Calculated results with some random noise added

approximate HSE06 predicts that substitutional Mg on the Hf site adjacent to one Sr atom in place of a host Hf atom in polar orthorhombic HfO2 (remark: the host may rearrange around Mg_Hf–Sr_Hf(-2)) has a binding energy (attraction positive) for Mg_Hf(-2) + Sr_Hf(0) → Mg_Hf–Sr_Hf(-2) of 1.55 eV.